ML estimates for possibly hypothetical materials (not calculations):

tetragonal Al2AgO4 [I-42m], for T = 300 K / ML-DFT (r2SCAN) / Wigner coherence term as a percentage of total κ_L 4.7
CuBe2S3 [P63/mcm] / ML-DFT (r2SCAN) / total density of states (TDOS) at E_F 0.269 per eV per atom
Ba3SrSi8O8N8 [P1] / ML-DFT (r2SCAN) / single-crystal elastic constant C33 154 GPa
orthorhombic CdRb2OF2 [Immm] / ML-r2SCAN+rVV10 shifted to the HSE06 gap / predicted absorption threshold measured from the band-gap energy 0.882 eV
PdTa4Ir5 [P4/mmm] / ML-DFT (r2SCAN) / D(E_F) 0.76 per eV per atom
RbTl2Zn3F9 [Cmcm] / ML-r2SCAN+U and HSE06 / ΣI_IR 3474 km/mol
triclinic ZrHfCa2Te2O12 [P-1] / ML-DFT (r2SCAN) / m*_DOS (electrons) 0.76 m₀
Mg3PdSn [Pmma] / ML-DFT (r2SCAN) / C_abs/V of a small sphere in water (700–1350 nm) 3.84 μm²/μm³
orthorhombic CoSnTa3 [Cmmm] / ML-DFT (r2SCAN) / D(E_F) 0.638 per eV per atom
hexagonal Rh6YGe3Si [P-6m2] / ML-DFT (r2SCAN) / single-crystal elastic constant C44 100.2 GPa
LuTeBr [Pmmn] / ML-r2SCAN shifted to the HSE06 gap + SOC / real refractive index (589 nm) 2.70
monoclinic Y4O2TeAs2 [C2/m] / ML-r2SCAN + SOC / r²SCAN bandgap including SOC 0.62 eV
orthorhombic CaPtNb [Cmcm] / ML-DFT (r2SCAN) / single-crystal elastic constant C66 42.1 GPa
monoclinic CoLi2GeSe4 [Pc], for T = 300 K / ML-DFT (r2SCAN) / median lifetime of the phonons responsible for heat conduction 45 ps
orthorhombic CdMgSe2 [Pmc2_1] / ML-r2SCAN+rVV10 and r2SCAN / largest piezoelectric shear constant d 13.5 pC/N
triclinic Y2CoSe2O14Te2 [P-1] / ML-r2SCAN+U / lattice vibrational free energy at 100 K 66.2 meV per atom
La3YSc4Se12 [R3m] / ML-r2SCAN+rVV10 shifted to the HSE06 gap / long-wavelength index of refraction 2.73
monoclinic Mg3NiLa2 [P2_1/m] / ML-DFT (r2SCAN) / lowest plasmon energy 11.1 eV
monoclinic Tm5S8 [C2/m] / ML-DFT (r2SCAN) / single-crystal elastic constant C11 95 GPa
monoclinic IrK2Si6O15 [P2_1] / ML-r2SCAN shifted to the HSE06 gap / Abbe number V_d 24.4
orthorhombic NbCu3Te2S2 [Cmm2] / ML-DFT (r2SCAN) / conduction-band polaron mass 0.99 m₀
orthorhombic Y8GaSi5Ni3As2 [Pbcm] / ML-DFT (r2SCAN) / C_abs/V of a small sphere in water (400–700 nm) 15.5 μm²/μm³
orthorhombic Na2B3H11 [Pmn2_1] / ML-DFT (r2SCAN) / predicted E_g (direct) 6.87 eV
orthorhombic oxygen [C222_1] / ML-r2SCAN+rVV10 and r2SCAN / maximum thin-film energy harvesting figure of merit 0.95 GPa
hexagonal Mn6HoGe6 [P6/mmm] / ML-DFT (r2SCAN) (remark: 4f moments left out) / FM stabilisation energy against the most favourable competing order -19 meV per magnetic atom
Ba(BH4)2 [P42/m] / ML-r2SCAN shifted to the HSE06 gap / direct contribution to the absorption coefficient at 589 nm 0.0 per μm
orthorhombic GdSeF [Aea2] / ML-r2SCAN shifted to the HSE06 gap / refractive-index anisotropy at 589 nm 0.223
In6Cr4Se15 [Cm] / ML-r2SCAN shifted to the HSE06 gap / long-wavelength index of refraction 3.26
V2Ni9Rh [Immm] / ML-DFT (r2SCAN) / figure of merit ρ_0λ 15.6 ×10⁻¹⁶ Ω m²
orthorhombic IrY3Ba [Pmn2_1] / ML-r2SCAN+rVV10 / root-mean-square Fermi velocity 1.84 ×10⁵ m/s
LaAg3GeI6F4 [P-1] / ML-DFT (r2SCAN) / transverse sound velocity 1.20 km s⁻¹
HfTi2As3 [P312] / ML-DFT (r2SCAN) / width of the hyperbolic frequency range 0.000 eV